Estimates for ideal, clean interfaces

estimated r2SCAN+rVV10 predicts that V3Sb(110) on a Ni2Ge(100) substrate has a work of separation of 4.5 J/m². estimated r2SCAN+rVV10 gives P42/mnm RuO2(110) on F-43m SiC(100) (remark: this method failed a lab check: work of separation) a work of separation of 4.64 J/m². estimated r2SCAN+rVV10 gives P42/nmc ZrO2(001) on P3221 SiO2(01-11) a work of separation of 2.12 J/m². estimated r2SCAN+rVV10 predicts that P4/mmm CuAu(110) on P21/m TaS3(10-2) has a work of separation of 0.8 J/m². estimated r2SCAN+rVV10 predicts that P-3m1 Sc2C(01-11) on P42/nmc ZrO2(001) (remark: this method failed a lab check: work of separation) has a work of separation of 2.13 J/m². estimated r2SCAN+rVV10 gives ZrSiSe(001) on a Ti4O5(101) substrate a work of separation of 1.7 J/m². estimated r2SCAN+rVV10 gives Ba3P4(010) on a Sn2S3(001) substrate a work of separation of 0.66 J/m². estimated r2SCAN+rVV10 predicts that Ni3C(11-23) on a cubic GaN(110) substrate (remark: this method failed a lab check: work of separation) has a work of separation of 2.74 J/m².